Estimates, from a fitted model

# ML-estimated Debye temperature θ_D [K]; ML-estimated atomic volume Ω [Å³]; ML-estimated linear thermal expansion coefficient [10⁻⁶/K]; ML-estimated melting temperature [kelvin]
CoGa₈Nd₂, 320, 18.66, 15.5, 1300
Mg₂.₅₅Hg₀.₄₅Sb₁.₄₉₂₅Bi₀.₄₉₇₅Te₀.₀₁, 190, 26.9, 18.8, 1000
Nd3Rh4Al13, 410, 17.26, 12.3, 1600
Ba₅Bi₅Ga₄, 150, 34.9, 16.5, 1100
Cr₂P₂Sr, 340, 18.16, 14.5, 1700
Ba0.92Ni4Sb3.34Sn8.66, 260, 22.7, 14.1, 1100
rhodium mononitride, 460, 10.16, 6.3, 1700
CoSi₃Sr, 440, 17.06, 13.0, 1400